| compound | symmetry | system | functional | remark | result |
|---|---|---|---|---|---|
| cubic CoCr$_{2}$O$_{4}$(100)/TiO$_{2}$(100) [P4$_{2}$/mnm] interface, fit 2 | - | - | ML-r2SCAN+rVV10 with HSE06 band edges | - | barrier height for holes going from CoCr$_{2}$O$_{4}$ to TiO$_{2}$ 0.93 eV |
| monoclinic HfSe$_{3}$(001)/tetragonal Hf$_{3}$Si$_{2}$(100) junction | - | - | ML-r2SCAN+rVV10 | this method failed a lab check | work of interfacial separation 2.39 J/m2 |
| film of WGe$_{2}$ on GaN(000-1) | - | - | ML-r2SCAN with HSE06 band edges | this method failed a lab check | n-type SBH 0.54 eV |
| AgInMg$_{2}$Se$_{4}$ | Pmn2$_{1}$ | $\mathrm{N_{Se}}$, in the growth limit that most favours this defect | ML-r2SCAN with HSE06 band edges | further charges may be stable | defect formation enthalpy with the Fermi energy at midgap 3.14 eV |